1. Ba2CrRu2Rh3O12 [P1]: ML-r2SCAN+U hole effective mass 6.0 m0
2. monoclinic C₁₄H₂₄Si₂ [C2/m]: ML-DFT-r2SCAN hole effective mass 5.2 m0
3. monoclinic PW₁₈S₂Br₉NF₉ [Cc]: ML-r2SCAN+rVV10 hole effective mass 6.3 m0
4. monoclinic Cr₃NpI₄Br₃F₁₉ [P2₁/c]: ML-r2SCAN+rVV10 hole effective mass 5.8 m0
5. monoclinic Al₂TlAs₃ [Cc]: ML-r2SCAN, without spin-orbit coupling, averaged at 300 K, over all directions ⟨mh*⟩ 0.49 m0
6. tetragonal Pt₅NiZn₆Rb₂O₁₈ [P4/mnc]: ML-DFT-r2SCAN hole effective mass 4.0 m0
7. triclinic Bi₂Si₂O₇ [P1̄]: ML-DFT-r2SCAN hole effective mass 3.4 m0
8. trigonal HfPtMnO₆ [P3̄1c]: ML-r2SCAN+U hole effective mass 3.9 m0
9. orthorhombic Be₅O₉H₈ [Ibca]: ML-r2SCAN+rVV10 hole effective mass 6.2 m0
10. SrCuGaF6 [C2]: ML-DFT-r2SCAN hole effective mass 27.6 m0
11. triclinic Cu₉Fe₂Zn₂O₁₆ [P1̄]: ML-r2SCAN+U hole effective mass 2.74 m0
12. tetragonal Sn₄CaTe₅ [I4/mmm]: ML-DFT-r2SCAN hole effective mass 0.120 m0
13. Na3PaCl7 [Cm]: ML-r2SCAN+rVV10 hole effective mass 47 m0
14. monoclinic C₃H₅CuICo₃S [P2₁/c]: ML-r2SCAN+rVV10 hole effective mass 5.5 m0
15. Ba9Sb2O29 [Pnma]: ML-r2SCAN+U hole effective mass 11.5 m0
16. triclinic Ti₄O₅N₂ [P1]: ML-DFT-r2SCAN hole effective mass 3.10 m0
17. rhombohedral Y₄Sr₃O₉ [R32]: ML-DFT-r2SCAN hole effective mass 3.6 m0
18. C8H14B2F8P2 [P21/c]: ML-r2SCAN+rVV10 hole effective mass 6.0 m0
19. tetragonal VCa₂O₃ [I4]: ML-DFT-r2SCAN hole effective mass 15.2 m0
20. tetragonal HgRbSbBr₆ [P4̄b2]: ML-r2SCAN+rVV10 hole effective mass 2.13 m0
21. orthorhombic Li₃PO₄ [Pmn2₁]: ML-DFT-r2SCAN hole effective mass 5.6 m0
22. orthorhombic GeSiSb₂As₂ [Pnma]: ML-DFT-r2SCAN hole effective mass 0.49 m0
23. triclinic Li₄P₄O₈N₄F₄·4H₂O [P1̄]: ML-DFT-r2SCAN hole effective mass 19.7 m0
24. monoclinic MgTlSbS₃ [P2₁/m]: ML-r2SCAN+rVV10, averaged at 300 K ⟨mh*⟩ 0.65 m0
25. tetragonal Cd₈Si₃Sn₄GeAs₁₆ [I4̄]: ML-HSE06 with spin-orbit coupling where it matters, averaged at 300 K, over all directions avg. mh* at the HSE06 level 0.39 m0
26. tetragonal PuCs₂O₅ [P4/mmm]: ML-r2SCAN+rVV10 hole effective mass 4.0 m0
27. monoclinic B₁₁H₈Cu₄ [P2₁/m]: ML-r2SCAN+rVV10 hole effective mass 1.48 m0
28. tetragonal TiNa₂Br₂Cl₄ [I4/mmm]: ML-r2SCAN+rVV10 hole effective mass 1.55 m0
29. rhombohedral NbOIBr₂ [R3]: ML-r2SCAN+U hole effective mass 2.65 m0
30. tetragonal ScInNb₂O₈ [I4̄]: ML-DFT-r2SCAN hole effective mass 2.86 m0
31. monoclinic Ac₂MoO₆ [C2]: ML-DFT-r2SCAN hole effective mass 4.0 m0
32. triclinic Al₄Cu₂SiSn₄S₁₂ [P1̄]: ML-DFT-r2SCAN hole effective mass 1.91 m0